The following values are all machine-learning estimates of the named functional's results, rather than calculations or measurements. Some random noise has been added.

According to surrogate r2SCAN, the interface segregation energy (lowest-energy interface site minus semiconductor bulk site) for substitutional Sn sitting between the amorphous Sc0.9Al0.1O1.5 film and the Si(001) surface (remark: an idealized interface; a learned potential made the glass) equals about 0.6 eV.
The segregation energy (minimum dopant energy over interface sites minus its energy within the semiconductor) obtained with surrogate r2SCAN for a substitutional Te atom at the interface between YGe and Si(001) (remark: an idealized interface) is about -2.74 eV.
Going by surrogate r2SCAN, the segregation energy (best interface site versus semiconductor bulk, negative values favour pile-up) for Sn at a site normally held by Si located at the Si(111)/Mo3Ga (relaxed from COD 4003990) boundary (remark: an idealized interface) should be -0.4 eV.
The surrogate r2SCAN value of the minimum segregation energy (interface minus semiconductor interior, at the most favourable site) for the LaH2 (relaxed from COD 1538926)/Si(111) heterointerface hosting the N_Si substitutional defect (remark: an idealized interface) is about -0.7 eV.
The surrogate r2SCAN functional places the segregation energy (minimum dopant energy over interface sites minus its energy within the semiconductor) for Te at a site normally held by Si placed at the NiGa (CsCl type)-on-Si(111) interface (remark: an idealized interface) at -1.35 eV.
This section concerns interstitial Cr at the interface that SiGe(001) forms with NbRh3 (relaxed from COD 1539040) (remark: an idealized interface), whose interface segregation energy in surrogate r2SCAN is about -2.0 eV.
With the surrogate r2SCAN functional, the dopant segregation energy for interstitial Na at the boundary between Ge(111) and a film of WGe2 (MoSi2 type) (remark: an idealized interface) works out to about -0.46 eV.
The surrogate r2SCAN functional places the segregation energy for an interstitial Zn atom at the interface between WC and Si(001) (remark: an idealized interface) at -1.4 eV.
The segregation energy (final minus initial energy as the dopant leaves the semiconductor interior for the best interface site) for the Cr interstitial at an interface site in the Tm/SiGe(001) stack (remark: an idealized interface), according to surrogate r2SCAN, is -1.5 eV.
For interstitial H at the interface that SiGe(001) forms with Cr3Ge (A15) (remark: an idealized interface), the interfacial dopant segregation energy at the surrogate r2SCAN level of theory is -1.63 eV.
The surrogate r2SCAN prediction for the energy of segregation (dopant at the optimal interface site minus dopant in the semiconductor) of Nb4N5 (relaxed from COD 1539323) on Si(001) with substitutional Be at the interface (remark: an idealized interface) is -1.75 eV.
With exchange and correlation described by surrogate r2SCAN, the solute segregation energy (energy with the dopant at its preferred interface site less that with it in the semiconductor) for the Bi_Si substitutional defect located at the Si(001)/GdSi2 boundary (remark: an idealized interface) is -1.58 eV.
[surrogate r2SCAN] The bulk-to-interface transfer energy (dopant energy at the best interface site minus that in the semiconductor) for an extra Pt atom between lattice sites at an interface site in the Hf5Ge3 (Mn5Si3 type)/SiGe(001) stack (remark: an idealized interface) is about -2.59 eV.
For one Zn atom in place of a host Si atom at an interface site in the CaGe/Si(001) stack (remark: an idealized interface), surrogate r2SCAN gives the segregation energy per dopant atom as -1.19 eV.
For the segregation energy per atom (most stable interface position minus a position inside the semiconductor) of the Cu interstitial placed at the RhSi-on-Ge(001) interface (remark: an idealized interface), surrogate r2SCAN yields -1.52 eV.
Our surrogate r2SCAN estimate of the segregation energy (minimum dopant energy over interface sites minus its energy within the semiconductor) for one Ga atom in place of a host Si atom placed at the ErSb-on-Si(110) interface (remark: an idealized interface) is about -1.1 eV.
For an interstitial Co atom at the interface that SiGe(001) forms with HfSi (remark: an idealized interface), surrogate r2SCAN gives the solute segregation energy (energy with the dopant at its preferred interface site less that with it in the semiconductor) as -3.1 eV.
